Rough figures, taken from calculations and perturbed at random

Task: estimate the approximate HSE result for the chlorine-zirconium pair (Cl<sub>O</sub>–Zr<sub>Al</sub>) in alpha-Al<sub>2</sub>O<sub>3</sub> (space group R-3c).
Answer: E<sub>bind</sub> (Fermi energy at the valence band edge, energy cost of separating the pair) -0.39 eV

Task: estimate the approximate HSE result for the germanium-strontium pair (Ge<sub>Zr</sub>–Sr<sub>Zr</sub>) in monoclinic ZrO<sub>2</sub> (space group P2<sub>1</sub>/c) (remark: the host may rearrange around Ge_Zr–Sr_Zr(+1); a lower state of Ge_Zr–Sr_Zr(+1) may be missing; the host may rearrange around Sr_Zr(0)).
Answer: E<sub>bind</sub> (Ge<sub>Zr</sub><sup>1+</sup> + Sr<sub>Zr</sub><sup>0</sup> ⇌ (Ge<sub>Zr</sub>-Sr<sub>Zr</sub>)<sup>1+</sup>, energy cost of separating the pair) 1.26 eV

Q: What does approximate HSE give for the fluorine-vacancy pair (F<sub>O</sub>–V<sub>Zr</sub>) in ordered Hf<sub>0.5</sub>Zr<sub>0.5</sub>O<sub>2</sub> (space group Pc) (an ordered alloy) (remark: the host may rearrange around F_O–v_Zr(0); F_O–v_Zr can rearrange into a lower defect; the host may rearrange around v_Zr(-1); v_Zr can rearrange into a lower defect)?
A: The E<sub>bind</sub> (F<sub>O</sub><sup>1+</sup> + V<sub>Zr</sub><sup>1-</sup> ⇌ (F<sub>O</sub>-V<sub>Zr</sub>)<sup>0</sup>, energy cost of separating the pair) is 1.04 eV.

Q: What does approximate HSE give for Zr on Al's site next to a vacancy of Al in wurtzite AlN (space group P63mc) (remark: v_Al can rearrange into a lower defect)?
A: The E<sub>bind</sub> (Zr<sub>Al</sub><sup>1+</sup> + V<sub>Al</sub><sup>3-</sup> ⇌ (Zr<sub>Al</sub>-V<sub>Al</sub>)<sup>2-</sup>, energy cost of separating the pair) is 1.93 eV.

Q: What does approximate HSE give for C on Si's site next to interstitial F in 4H-SiC (space group P63mc) (remark: the host may rearrange around C_Si–F_i(0); C_Si–F_i can rearrange into a lower defect)?
A: The E<sub>bind</sub> (neutral pair from neutral constituents, energy cost of separating the pair) is 0.95 eV.

Task: estimate the approximate HSE result for the gallium-zirconium pair (Ga<sub>Si</sub>–Zr<sub>Si</sub>) in alpha-quartz SiO<sub>2</sub> (remark: the host may rearrange around Ga_Si–Zr_Si(+1)).
Answer: E<sub>bind</sub> (Ga<sub>Si</sub><sup>1+</sup> + Zr<sub>Si</sub><sup>0</sup> ⇌ (Ga<sub>Si</sub>-Zr<sub>Si</sub>)<sup>1+</sup>, energy cost of separating the pair) 0.3 eV

Q: What does approximate HSE give for the magnesium-vacancy pair (Mg<sub>Sc</sub>–V<sub>Sc</sub>) in cubic Sc<sub>2</sub>O<sub>3</sub> (space group Ia-3)?
A: The E<sub>bind</sub> (Mg<sub>Sc</sub><sup>1-</sup> + V<sub>Sc</sub><sup>0</sup> ⇌ (Mg<sub>Sc</sub>-V<sub>Sc</sub>)<sup>1-</sup>, energy cost of separating the pair) is 0.23 eV.

Q: What does approximate HSE give for the aluminum-magnesium pair (Al<sub>Zn</sub>–Mg<sub>Zn</sub>) in InGaZnO<sub>4</sub> (space group P2/m) (an ordered alloy)?
A: The E<sub>bind</sub> (neutral pair from neutral constituents, energy cost of separating the pair) is 0.06 eV.

Task: estimate the approximate HSE result for the nitrogen-tantalum pair (N<sub>O</sub>–Ta<sub>Hf</sub>) in m-HfO<sub>2</sub>.
Answer: E<sub>bind</sub> (N<sub>O</sub><sup>2+</sup> + Ta<sub>Hf</sub><sup>1+</sup> ⇌ (N<sub>O</sub>-Ta<sub>Hf</sub>)<sup>3+</sup>, energy cost of separating the pair) -0.46 eV

Task: estimate the approximate HSE result for the tantalum-hydrogen pair (Ta<sub>W</sub>–H<sub>i</sub>) in 2H-WS<sub>2</sub>.
Answer: E<sub>bind</sub> (Ta<sub>W</sub><sup>1-</sup> + H<sub>i</sub><sup>1+</sup> ⇌ (Ta<sub>W</sub>-H<sub>i</sub>)<sup>0</sup>, energy cost of separating the pair) 0.8 eV

Q: What does approximate HSE give for the antimony-nitrogen pair (Sb<sub>Si</sub>–N<sub>i</sub>) in diamond cubic Si (space group Fd-3m)?
A: The E<sub>bind</sub> (Sb<sub>Si</sub><sup>1+</sup> + N<sub>i</sub><sup>0</sup> ⇌ (Sb<sub>Si</sub>-N<sub>i</sub>)<sup>1+</sup>, energy cost of separating the pair) is 0.4 eV.

Q: What does approximate HSE give for Al on Ga's site next to Li on Ga's site in wurtzite GaN (space group P63mc)?
A: The E<sub>bind</sub> (Al<sub>Ga</sub><sup>0</sup> + Li<sub>Ga</sub><sup>0</sup> ⇌ (Al<sub>Ga</sub>-Li<sub>Ga</sub>)<sup>0</sup>, energy cost of separating the pair) is 0.22 eV.

Task: estimate the approximate HSE result for the sodium-vacancy pair (Na<sub>Ca</sub>–V<sub>Ca</sub>) in alpha-CaF<sub>2</sub> (remark: the host may rearrange around Na_Ca–v_Ca(0); the host may rearrange around v_Ca(0)).
Answer: E<sub>bind</sub> (neutral pair from neutral constituents, energy cost of separating the pair) 0.97 eV

Q: What does approximate HSE give for the beryllium-germanium pair (Be<sub>Ga</sub>–Ge<sub>Ga</sub>) in monoclinic Ga<sub>2</sub>O<sub>3</sub>?
A: The E<sub>bind</sub> (Be<sub>Ga</sub><sup>0</sup> + Ge<sub>Ga</sub><sup>1+</sup> ⇌ (Be<sub>Ga</sub>-Ge<sub>Ga</sub>)<sup>1+</sup>, energy cost of separating the pair) is 0.43 eV.

Q: What does approximate HSE give for Te on As's site next to interstitial H in CuAu-I ordered InGaAs2 (space group P-4m2) (an ordered alloy) (remark: the host may rearrange around Te_As–H_i(0))?
A: The E<sub>bind</sub> (Fermi energy at mid-gap, energy cost of separating the pair) is -0.36 eV.

Q: What does approximate HSE give for the silicon-hydrogen pair (Si<sub>Y</sub>–H<sub>i</sub>) in C-type Y<sub>2</sub>O<sub>3</sub> (remark: Si_Y–H_i(-2) has rearranged away from the named sites; some electrons of Si_Y(-2) may be the host's own)?
A: The E<sub>bind</sub> (Fermi energy at the conduction band edge, energy cost of separating the pair) is -0.41 eV.

Task: estimate the approximate HSE result for the beryllium-zinc pair (Be<sub>In</sub>–Zn<sub>In</sub>) in ZB InP (remark: the host may rearrange around Be_In–Zn_In(0)).
Answer: E<sub>bind</sub> (Be<sub>In</sub><sup>1-</sup> + Zn<sub>In</sub><sup>1-</sup> + 2 h⁺ ⇌ (Be<sub>In</sub>-Zn<sub>In</sub>)<sup>0</sup>, energy cost of separating the pair) 0.81 eV

Q: What does approximate HSE give for the indium-antimony pair (In<sub>Ge</sub>–Sb<sub>Ge</sub>) in diamond-cubic Ge (space group Fd-3m)?
A: The E<sub>bind</sub> (Fermi energy at the conduction band edge, energy cost of separating the pair) is -0.01 eV.

Task: estimate the approximate HSE result for Al on Si's site next to F on O's site in HfSiO4 (space group I41/amd) (remark: Al_Si–F_O(-2) has rearranged away from the named sites; the host may rearrange around Al_Si–F_O(-2); the host may rearrange around F_O(-1)).
Answer: E<sub>bind</sub> (Al<sub>Si</sub><sup>1-</sup> + F<sub>O</sub><sup>1-</sup> ⇌ (Al<sub>Si</sub>-F<sub>O</sub>)<sup>2-</sup>, energy cost of separating the pair) -0.9 eV

Q: What does approximate HSE give for the fluorine-silicon pair (F<sub>O</sub>–Si<sub>La</sub>) in A-type La<sub>2</sub>O<sub>3</sub> (remark: a level of F_O(0) may be missing)?
A: The E<sub>bind</sub> (neutral pair from neutral constituents, energy cost of separating the pair) is 1.61 eV.